* amorphous 76.5HfO2–20.4Al2O3–3.1Ta2O5 (mol%): ML-r2SCAN (remark: a learned potential made the glass) static dielectric constant 16.0
* amorphous 15.6In2O3–31.2GeO2–27.7SiO2–25.4ZnO (mol%): ML-r2SCAN (remark: a learned potential made the glass) static dielectric constant 9.7
* amorphous 58.1GeO2–16.3Ta2O5–16.3TiO2–9.3ZrO2 (mol%): ML-r2SCAN (remark: a learned potential made the glass) static dielectric constant 11.4
* amorphous Ga54B34La12 oxide: ML-r2SCAN (remark: a learned potential made the glass) static dielectric constant 10.4
* amorphous 18.3In2O3–32TeO2–30.8SrO–18.9ZnO (mol%): ML-r2SCAN (remark: a learned potential made the glass) static dielectric constant 14.3
* amorphous Zn48W24H28 at 2.415 g/cm³: ML-r2SCAN (remark: a learned potential made the glass) static dielectric constant 16.5
* amorphous 60TiO2–27MgO–13SiO2 (mol%): ML-r2SCAN (remark: a learned potential made the glass) static dielectric constant 18.8
* amorphous Mg18P8Se62Te12: ML-r2SCAN (remark: a learned potential made the glass) static dielectric constant 12.9
* amorphous Zn74Sn21As5 oxide: ML-r2SCAN (remark: a learned potential made the glass) static dielectric constant 13.6
* amorphous W41Al37Ta22 oxide: ML-r2SCAN (remark: a learned potential made the glass) static dielectric constant 9.2
* amorphous Si70N21B9 at 2.429 g/cm³: ML-r2SCAN (remark: a learned potential made the glass) static dielectric constant 16.3
* amorphous 63SrO–37SnO2 (mol%): ML-r2SCAN (remark: a learned potential made the glass) static dielectric constant 13.5
* amorphous 34.4Nb2O5–25.6Ta2O5–40MgO (mol%): ML-r2SCAN (remark: a learned potential made the glass) static dielectric constant 18.5
* amorphous Ca82Te18 oxide: ML-r2SCAN (remark: a learned potential made the glass) static dielectric constant 14.1
* amorphous 56Ta2O5–27.5Bi2O3–16.5WO3 (mol%): ML-r2SCAN (remark: a learned potential made the glass) static dielectric constant 21.8
* amorphous 80.2In2O3–10.8ZnO–9SnO2 (mol%): ML-r2SCAN (remark: a learned potential made the glass) static dielectric constant 15.9